Calculated results with some random noise added

Calculations on In on Hf's site next to Si on Hf's site in monoclinic HfO2 [P21/c] with approximate HSE06 hybrid DFT yield a pair binding energy for (In_Hf–Si_Hf)[0] from In_Hf[−] + Si_Hf[+] (positive means attraction) of 0.37 eV.
Calculations on substitutional La on the Al site complexed with substitutional La on the Al site in alpha-alumina [R-3c] with approximate HSE06 hybrid DFT yield a (+/0) charge transition level above the VBM of 0.82 eV.